Surrogate-model predictions

estimated DFT-r2SCAN predicts that diffusion of interstitial Cr in θ-Al₂O₃ (+2 charge state) has a migration barrier of 0.75 eV.